Properties predicted by machine learning for possibly hypothetical materials

We ran ML-r²SCAN on La<sub>3</sub>Ga<sub>6</sub>Co<sub>3</sub>Ag<sub>6</sub>Ir (space group Pm, monoclinic) and found that its ρ(300 K) is 81 μΩ cm.
When Ca<sub>3</sub>Mn<sub>21</sub>Ga<sub>2</sub>Ni<sub>14</sub>As<sub>21</sub>Rh<sub>11</sub> (space group Amm2, orthorhombic) is calculated with ML-r²SCAN, the ρ(300 K) is 105 μΩ cm.
When HoScAl<sub>2</sub>B<sub>16</sub> (space group R-3m, rhombohedral) is calculated with ML-r²SCAN, the ρ(300 K) is 21.1 μΩ cm.
We ran ML-PBEsol with spin–orbit coupling on RuZn5 (space group P3m1) and found that its ρ(300 K) is 26.3 μΩ cm.
When Y<sub>9</sub>Hf<sub>10</sub>N<sub>20</sub> (space group P-3m1, trigonal) is calculated with ML-r²SCAN, the ρ(300 K) is 23.6 μΩ cm.
When LaAu3Zn5 (space group P4mm) is calculated with ML-r²SCAN, the ρ(300 K) is 26.2 μΩ cm.
We ran ML-r²SCAN on Lu<sub>3</sub>V<sub>2</sub>CoC<sub>5</sub> (space group P4/nmm, tetragonal) and found that its ρ(300 K) is 65 μΩ cm.
We ran ML-r²SCAN on Nb16B12Mo8S2O (space group P4mm) and found that its ρ(300 K) is 31.2 μΩ cm.
We ran ML-GGA-PBEsol on UPd₂Ge₂ (space group I4/mmm, #139) and found that its ρ(300 K) is 59 μΩ cm.
When CoSbO (space group P2<sub>1</sub>3, cubic) is calculated with ML-r²SCAN, the ρ(300 K) is 57 μΩ cm.
We ran ML-r²SCAN on NbMoSe<sub>2</sub>S<sub>2</sub> (space group P2<sub>1</sub>/m, monoclinic) and found that its ρ(300 K) is 122 μΩ cm.
We ran ML-GGA-PBEsol on Mn<sub>9</sub>CuNi<sub>2</sub> (space group P-62m, hexagonal) and found that its ρ(300 K) is 63 μΩ cm.
When Zr<sub>11</sub>In<sub>6</sub>Ir<sub>3</sub>S<sub>15</sub> (space group Pm-3, cubic) is calculated with ML-r²SCAN, the ρ(300 K) is 152 μΩ cm.
When Zr<sub>3</sub>NiGe<sub>2</sub> (space group P2<sub>1</sub>/m, monoclinic) is calculated with ML-GGA-PBEsol, the ρ(300 K) is 71 μΩ cm.
When Hf2Ge3Si (space group Aem2) is calculated with ML-r²SCAN, the ρ(300 K) is 22.5 μΩ cm.
When Sc4SnTe3 (space group P2/c) is calculated with ML-r²SCAN, the ρ(300 K) is 32.2 μΩ cm.
When scandium digermanide (ScGe<sub>2</sub>) (space group I4<sub>1</sub>/amd, tetragonal) is calculated with ML-PBEsol with spin–orbit coupling, the ρ(300 K) is 24.8 μΩ cm.
We ran ML-r²SCAN on Na<sub>2</sub>CuIn<sub>2</sub> (space group R-3m, rhombohedral) and found that its ρ(300 K) is 16.3 μΩ cm.
When LaNi<sub>2</sub>Ge<sub>2</sub> (space group I4/mmm, tetragonal) is calculated with ML-r²SCAN, the ρ(300 K) is 32.2 μΩ cm.
We ran ML-r²SCAN on MgCu5 (space group F-43m) and found that its ρ(300 K) is 4.7 μΩ cm.
When RhZr<sub>4</sub>N<sub>3</sub> (space group P6<sub>3</sub>/mmc, hexagonal) is calculated with ML-r²SCAN, the ρ(300 K) is 62 μΩ cm.
When KSc2GaI2 (space group P-3m1) is calculated with ML-PBEsol with spin–orbit coupling, the ρ(300 K) is 86 μΩ cm.
When La<sub>3</sub>Zn<sub>3</sub>Ge (space group Imm2, orthorhombic) is calculated with ML-r²SCAN, the ρ(300 K) is 171 μΩ cm.
We ran ML-r²SCAN on BaNi (space group P63/mmc) and found that its ρ(300 K) is 33.9 μΩ cm.
We ran ML-r²SCAN on Na<sub>2</sub>LiDy<sub>3</sub>Zn<sub>2</sub>In<sub>4</sub> (space group P-42m, tetragonal) and found that its ρ(300 K) is 35.8 μΩ cm.
We ran ML-r²SCAN on AuSc₃AcBa₆N₃ (space group Cmcm) and found that its ρ(300 K) is 90 μΩ cm.
We ran ML-r²SCAN on Ca<sub>2</sub>Pd<sub>7</sub>Al<sub>3</sub> (space group P2/m, monoclinic) and found that its ρ(300 K) is 13.3 μΩ cm.
When Mg<sub>2</sub>Fe<sub>5</sub>Si<sub>2</sub>Ge<sub>2</sub> (space group P-1, triclinic) is calculated with ML-GGA-PBEsol, the ρ(300 K) is 116 μΩ cm.
When BaLaMgZrCu (space group P63mc) is calculated with ML-r²SCAN, the ρ(300 K) is 126 μΩ cm.
We ran ML-r²SCAN on Sc<sub>3</sub>HgO (space group Pm-3m, cubic) and found that its ρ(300 K) is 23.7 μΩ cm.
When Hf<sub>3</sub>IrFe<sub>2</sub>N (space group Fd-3m, cubic) is calculated with ML-GGA-PBEsol, the ρ(300 K) is 121 μΩ cm.
We ran ML-GGA-PBEsol on TaMo10 (space group C2/m) and found that its ρ(300 K) is 5.5 μΩ cm.